According to ML-r²SCAN+rVV10, a hexagonal Ta3AlC2(0001)/cubic InP(110) stack (remark: this method failed a lab check) has a work of separation of 2.98 J m⁻².